Zn2CaNi3 (No. 191), (0001) surface | ML-RPBE | adsorption energy of CH3 by RPBE 0.53 eV
GaPtSm (No. 194), (10-12) surface | an ML model of the study of adsorption in HSE06+D4 (starting from r²SCAN's structures) | adsorption energy of S by HSE06+D4 -2.53 eV
MnMo (Cmmm), (110) surface | an ML model of the study of adsorption in HSE06+D4 (starting from r²SCAN+rVV10's structures) | adsorption energy of CO by HSE06+D4 -2.19 eV
Mn15Co15As6W28 (No. 99), (104) surface | ML-RPBE | adsorption energy of O by RPBE -1.40 eV
AuPdSe4 (No. 12), (021) surface | ML-RPBE | adsorption energy of N by RPBE 2.04 eV
Cr3VSi8 (No. 123), (110) surface | ML-RPBE | adsorption energy of CO by RPBE -1.68 eV
Sr2Mg17MnCo (R-3m), (10-11) surface | ML-r²SCAN | adsorption energy of F by r2SCAN -2.58 eV
Ge2Pb (No. 62), (112) surface | an ML model of the study of adsorption in HSE06 (starting from r²SCAN's structures) | adsorption energy of OH by HSE06 -0.23 eV
ZnSb (P63/mmc), (11-23) surface | ML-RPBE | adsorption energy of CO by RPBE -0.14 eV
OsBi8Ca9O9 (No. 2), (010) surface | an ML model of the study of adsorption in HSE06+D4 (starting from r²SCAN's structures) | adsorption energy of H by HSE06+D4 -0.41 eV
Co2RuNi3 (No. 10), (011) surface | ML-RPBE | adsorption energy of O by RPBE -0.06 eV
Sc4Pt5 (No. 139), (301) surface | ML-r²SCAN | adsorption energy of O by r2SCAN -1.68 eV
ZnPd (No. 62), (011) surface | ML-RPBE | adsorption energy of H by RPBE 0.04 eV
Ni2IrCa (No. 62), (101) surface | ML-RPBE | adsorption energy of C by RPBE 1.76 eV
Mo3Ga3Sn2N (P-1), (001) surface | an ML model of the study of adsorption in HSE06 (starting from r²SCAN's structures) | adsorption energy of F by HSE06 -0.20 eV
Al4Bi3As (P-1), (011) surface | ML-RPBE | adsorption energy of S by RPBE -0.78 eV
Zr33Zn8N30 (No. 2), (001) surface | an ML model of the study of adsorption in HSE06+D4 (starting from r²SCAN's structures) | adsorption energy of O by HSE06+D4 -0.47 eV
Tl4O4C (No. 7), (10-1) surface | an ML model of the study of adsorption in HSE06+D4 (starting from r²SCAN's structures) | adsorption energy of H by HSE06+D4 0.27 eV
Ti3AlN4 (No. 221), (100) surface | an ML model of the study of adsorption in HSE06+D4 (starting from r²SCAN's structures) | adsorption energy of OH by HSE06+D4 -1.70 eV
CaZnPt4 (F-43m), (111) surface | ML-RPBE | adsorption energy of CH3 by RPBE 0.62 eV
AuCu2Zr2 (No. 127), (201) surface | ML-r²SCAN | adsorption energy of N by r2SCAN -2.35 eV
Ca2Ag2La (No. 129), (112) surface | an ML model of the study of adsorption in HSE06+D4 (starting from r²SCAN's structures) | adsorption energy of O by HSE06+D4 -2.98 eV
Sc2Ba6Te3O18 (No. 71), (001) surface | an ML model of the study of adsorption in HSE06 (starting from r²SCAN's structures) | adsorption energy of NH3 by HSE06 -0.95 eV
TlBiTe (No. 62), (001) surface | ML-RPBE | adsorption energy of S by RPBE 0.31 eV
uranium diantimonide (No. 129), (102) surface | ML-r²SCAN | adsorption energy of H by r2SCAN -0.07 eV
Pd4Co2InTh2Sr6 (No. 115), (112) surface | an ML model of the study of adsorption in HSE06+D4 (starting from r²SCAN+rVV10's structures) | adsorption energy of O by HSE06+D4 -2.39 eV
AlGa3N4 (No. 31), (010) surface | an ML model of the study of adsorption in HSE06+D4 (starting from r²SCAN's structures) | adsorption energy of Cl by HSE06+D4 -0.32 eV
NiZrSi2 (No. 129), (112) surface | ML-RPBE | adsorption energy of Cl by RPBE -1.70 eV
Pd2Ir (Pnnm), (110) surface | ML-BEEF-vdW, on RPBE's structures | adsorption energy of H by BEEF-vdW -0.40 eV
VSc4BaAs2Se6 (No. 63), (010) surface | ML-r²SCAN | adsorption energy of H by r2SCAN 0.44 eV
Al6ZnMg (No. 38), (011) surface | ML-r²SCAN | adsorption energy of Cl by r2SCAN -1.56 eV
SrSe2O7 (No. 4), (001) surface | an ML model of the study of adsorption in HSE06+D4 (starting from r²SCAN's structures) | adsorption energy of H by HSE06+D4 -0.12 eV